HfNb2Ca3 in P-3m1 by ML-DFT-r2SCAN -> isochoric specific heat at 298 K 0.303 J/(g K)
barium aluminum germanide (BaAlGe3) in Fmm2 by ML-DFT-r2SCAN -> isochoric specific heat at 298 K 0.306 J/(g K)
F4FeO4ScSe in P-1 by ML-r2SCAN+U -> isochoric specific heat at 298 K 0.669 J/(g K)
terbium tantalum oxide (TbTaO4) in C2/c by ML-DFT-r2SCAN -> isochoric specific heat at 298 K 0.282 J/(g K)
La-Ta-Zn-Ga compound La2TaZn5Ga6 in Pm-3m by ML-DFT-r2SCAN -> isochoric specific heat at 298 K 0.278 J/(g K)
Ge2In4NiO12Zn in P1 by ML-r2SCAN+U -> isochoric specific heat at 298 K 0.415 J/(g K)
RbCr3Se3 in P63/m by ML-DFT-r2SCAN -> isochoric specific heat at 298 K 0.342 J/(g K)
Cr2Ni4S8Se5W3 in P1 by ML-r2SCAN+rVV10 -> isochoric specific heat at 298 K 0.316 J/(g K)
MnCrB4S4O4 in P-1 by ML-r2SCAN+rVV10 -> isochoric specific heat at 298 K 0.693 J/(g K)
silver boride (AgB2) in P6/mmm by ML-DFT-r2SCAN -> isochoric specific heat at 298 K 0.407 J/(g K)
AsPSSe2 in C2/m by ML-r2SCAN+rVV10 -> isochoric specific heat at 298 K 0.388 J/(g K)
gadolinium bismuth oxide (GdBiO3) in C2/c by ML-DFT-r2SCAN -> isochoric specific heat at 298 K 0.252 J/(g K)